Machine-learning estimates, not calculations

1. I4/mmm HfH2(101) on P6/mmm AlB2(10-11): ML-predicted r2SCAN+rVV10 work of separation per unit area 2.88 J/m^2
2. D022 NbGa3(112) on top of monoclinic niobium diantimonide (001): ML-predicted r2SCAN+rVV10 work of separation per unit area 2.88 J/m^2